ML estimates for possibly hypothetical materials (not first-principles results):

1. Al3Ag2 (I4/mmm, tetragonal): ML-r2SCAN meta-GGA plasma frequency 7.29 eV
2. molybdenum(110)–lanthanum gallate (120) interface: ML-r2SCAN+rVV10 with HSE06 band edges electron barrier 1.95 eV
3. Mo2Nb (R-3m, rhombohedral): ML-r2SCAN meta-GGA bulk modulus 239 GPa
4. amorphous arsenic-selenium-sulfur (44 at.% As, 6 at.% Se and 50 at.% S): ML-r2SCAN+D3 (remark: a learned potential made the glass) predicted gap without tail states 1.96 eV
5. Pb5SnBr12 (C2/m, monoclinic), missing Pb atom: ML-HSE06 hybrid DFT (remark: further charges may be stable) transition level above valence band (0/-1) 0.64 eV
6. CrPd6Pt (P4/mmm, tetragonal): ML-r2SCAN meta-GGA shear modulus 57 GPa
7. Ti4Ni6BPdRu (P2/m): ML-r2SCAN meta-GGA formation energy -0.49 eV/atom
8. Sc6Co3Cu6Ni2Ru3 (Fm-3m): ML-r2SCAN meta-GGA plasma frequency 2.33 eV
9. niobium-tin/gallium antimonide (100) contact: ML-r2SCAN with HSE06 band edges (remark: this method failed a lab check) electron barrier 0.45 eV
10. Nb4CoP (P4/mcc, tetragonal): ML-r2SCAN meta-GGA predicted band gap 0.00 eV
11. amorphous Al19.8Ge11.5Ta3.6Ti1.1O64: ML-r2SCAN meta-GGA (remark: a learned potential made the glass) static dielectric constant 9.4
12. Ag2CdSnSe2S2 (C2, monoclinic), S-site Cl: an ML model of the study of a defect (r2SCAN+rVV10, against HSE06's band edges) (remark: further charges may be stable) defect's formation energy in mid-gap, under the growth that favours it 0.74 eV
13. Cu2CdGeTeSe3 (Cm, monoclinic), neutral missing Se atom, Se-rich: ML-r2SCAN+rVV10 formation energy 2.13 eV
14. Rh3PdSi2 (Pmc21, orthorhombic), (0 0 1) surface plane: ML-r2SCAN meta-GGA adsorption energy of CO by r2SCAN -2.10 eV
15. amorphous zirconium-iron-phosphorus (74 at.% Zr, 12 at.% Fe and 14 at.% P): ML-r2SCAN meta-GGA (remark: a learned potential made the glass; the modulus is about 15% above a fully relaxed glass's) Young's modulus 90 GPa
16. Sc5Rh4Ir (P4/mmm, tetragonal), (0 0 1) surface plane: ML-RPBE adsorption energy of C by RPBE 1.67 eV